# Predictions of a model fitted to DFT for real and hypothetical materials (not calculations)

| crystal | space group | theory | remark | result |
|---|---|---|---|---|
| LaCaFeTiO6 | P3m1 | ML-r2SCAN+U and HSE06 | - | ε_s 61 |
| amorphous As86Mg14 oxynitride with 22% N | - | ML-r²SCAN | a learned potential made the glass | formation energy per atom (ΔE_f) -1.6 eV atom⁻¹ |